Rough figures, taken from calculations and perturbed at random

At the approximate r2SCAN level, H atom at an interstitial site in fcc Pt shows a migration barrier (in all three dimensions) of 0.02 eV.
According to approximate HSE06, nitrogen migration by the interstitial mechanism in ZrO2 in P21/c (monoclinic, charge -3) (remark: The r2SCAN search in 96 sites also met a path whose top is at only about 1.2 eV) has a migration barrier (within the (1 0 0) plane) of 2.11 eV.
At the approximate r2SCAN level, interstitial F, q = -1 in SiGe (ordered zinc-blende) shows a kinetic barrier to long-range diffusion (in all three dimensions) of 1.48 eV.
At the approximate r2SCAN level, mobile interstitial C in TaN (WC-type) shows a diffusion barrier (in all three dimensions) of 2.82 eV.